Surrogate-model predictions for possibly hypothetical materials (not first-principles results):

compound & symmetry & case & functional & remark & result \\
\hline
cubic CaPb₃O₄ & Pm3̄n & (100) slab & ML-r2SCAN meta-GGA & - & tensile surface stress averaged over directions 0.24 N/m \\
ZrSi2O6 & C2/c & - & ML-HSE06 hybrid DFT & - & electronic polarisability 10.7 Å³ per formula unit \\
Mo2OS3 & P-6m2 & - & ML-r2SCAN+rVV10 & - & hydrostatic bulk modulus 43 GPa \\
CaZnGe3 & P63/mmc & - & ML-r2SCAN meta-GGA & - & colour CIELAB (L*) 77.8 \\
GeAlNbWN4 & P3m1 & - & ML-r2SCAN meta-GGA & - & Young's modulus 319 GPa \\
MgGeO3 & C2/c & N on O's site & ML-r2SCAN with HSE06 band edges & further charges may be stable & transition level below conduction band (0/-1) 2.39 eV \\
orthorhombic RaMgF₄ & Cmc2₁ & - & ML-r2SCAN shifted to the HSE06 gap & - & Abbe number 102 \\
La2ZnPtO6 & P21/c & - & ML-r2SCAN meta-GGA & - & elastic constant (C33) 248 GPa \\